Surrogate-model predictions

Crystal & Method & Ideal work of separation [J/m²] \\
\hline
Ni (111)/fcc Co (110) & ML-estimated r²SCAN+rVV10 & 3.88 \\